Neural-network predictions for known or invented materials

formula  symmetry  system  theory  remark  result
Ba2 O6 Pt1 Ti1  I4/m, no. 87  -  ML-HSE06  -  predicted E_gap 2.5 eV
Ag1 Mg3 Zn2  Cmmm, no. 65  -  ML-r2SCAN  -  bulk modulus B 62 GPa
Sc2CoSbO6  I4/mmm  -  ML-GW (G0W0@r2SCAN)  -  predicted E_gap 1.9 eV
Be2 C1 O10 Se1 Sr3  P3m1, no. 156  -  ML-r2SCAN, quasi-harmonic to first order  -  direction-averaged linear expansion coefficient αL(300 K) computed with the r2SCAN functional 12 ppm/K
Mg9Zn9Ga8Te22  Pm  at 300 K  ML-r2SCAN+rVV10  -  isotopically pure κph 4 W/m-K
Ag1 Pt1 Se4  P2/m, no. 10  -  ML-r2SCAN+rVV10  -  plasma energy ħω_p 3.1 eV
Y2TiInN  P4/mmm  -  ML-r2SCAN  -  plasma energy ħω_p 2.2 eV
a-ZrO₂–LaZn interface  -  -  ML-r2SCAN  a learned potential made the glass; this method failed a lab check  EWF 3.6 eV